| formula | space group | case | method | remark | result |
|---|---|---|---|---|---|
| BiZrO4 | P-1 | - | ML-r²SCANh | - | low-frequency dielectric constant 28.1 |
| MgLaAl | C2/m | - | ML-r2SCAN | - | plasma frequency ωp 2.30 eV |
| BaMg4V3Te2Se6 | P64 | - | ML-r²SCAN+rVV10 | without LO-TO splitting | highest Γ-point phonon frequency 327 cm^-1 |
| P-421m BaTe3(001) on P-3m1 SnS2(0001) | - | - | ML-r²SCAN+rVV10 with HSE06 band edges | - | valence band lineup (BaTe₃ measured from SnS₂) 0.93 eV |
| Ba₂Rh₂Sn | C2/c, monoclinic | (1 1 1̄) slab | an ML model of the study of adsorption in HSE06 (starting from r²SCAN's structures) | - | E_ads(O) from HSE06 -0.81 eV |
| CaMgSbBr | P4/nmm | (100) surface | ML-r2SCAN | - | specific surface energy 0.44 J/m2 |
| BaGe₂N₄Sr | C2/c, monoclinic | - | ML-r2SCAN | - | formation enthalpy -0.68 eV atom⁻¹ |
| Sb₃ScY₂ | C2/m, monoclinic | - | ML-HSE06 | - | estimated band gap Eg 0.00 eV |
| Mo (110) coating on scheelite-type LiYF₄ (112) | - | - | ML-r²SCAN+rVV10 with HSE06 band edges | - | Schottky barrier Φn 3.74 eV |
| Cs₃S₂Se₂V | Fmm2, orthorhombic | - | ML-HSE06 | - | estimated band gap Eg 2.34 eV |
| β-AlInₓGa₁₋ₓO₃ (x = 0.25)/β-Ga₂O₃ heterojunction, pseudomorphic on β-In₀.₂₅Ga₁.₇₅O₃(2̄01) | - | - | an ML model of a dielectric-dependent hybrid+SOC | this method failed a lab check | conduction band lineup (β-Ga₂O₃ measured from β-AlIn₀.₂₅Ga₀.₇₅O₃) -0.66 eV |
| PtSb₈V₃ | P2/m, monoclinic | (1 1 0) slab | ML-RPBE | - | CO adsorption energy (RPBE) -0.87 eV |
| amorphous (Nb₂O₅)₀.₄₃₁(La₂O₃)₀.₄₀₄(TiO₂)₀.₁₆₅ | - | - | ML-r²SCAN+rVV10 | a learned potential made the glass | dens. 5.38 g/cm³ |
| C₃Ge₆Hf₁₀MoSc₂ | P3m1, trigonal | - | ML-r2SCAN | - | formation enthalpy -0.78 eV atom⁻¹ |
| WO₃ (001) [P4/nmm] with a TbAs (100) [Fm3̄m] overlayer | - | - | ML-r²SCAN+rVV10 with HSE06 band edges | this method failed a lab check; 4f levels left out | Schottky barrier Φn -0.60 eV |
| BaCr₃S₆ | Amm2, orthorhombic | - | ML-r2SCAN | - | estimated band gap Eg 0.00 eV |